formula  symmetry  method  CBM effective mass [mₑ]
triclinic Ge11O14  P-1  ML-r2SCAN+U  1.05
rhombohedral Be3Al2(HPO3)6  R-3  ML-r2SCAN  1.82
Cs3AsO3S  P21/m  ML-r2SCAN+rVV10  0.46
Ni9Te8Se4O45  Immm  ML-r2SCAN+U+rVV10  0.61